Estimates, from a fitted model

ML-estimated bandgap [eV]
Sn0.8Cu0.2O2: 2.52
PdTl2Br4: 1.44
Zn0.19Hg0.81Te: 0.14
Rb2HgSe2F4Pd2: 1.98
Pt2CuS3: 0.81
Cd2FeOsO6: 0.96
SnTl2Br6: 2.80
Cu2Fe2K2Se5: 0.68
Al1.47Ga0.53O3: 7.19
PdNa2S2: 1.45
EuNd1.94La0.06S4: 1.70
KNb0.66Ta0.34O3: 3.18
Nd2PrClO4: 4.13
SnZnNd6Li2Se13: 1.93
CuBi6S9 (space group C2/m): 0.68
Al2GeInSe6: 2.30
SnMgCa3N4 (space group Pnna, orthorhombic): 2.25
Mg3Al1.9Ga0.1N4 (space group C2/c, monoclinic): 4.30
GeLi2PbSe4: 1.67
InCdTeP: 1.17
Ta3Cs3Si2O13: 4.32
CuNb2Li3Te12: 0.56
Bi6Sr4O13: 2.77
Sn0.33Ge0.67Se: 0.98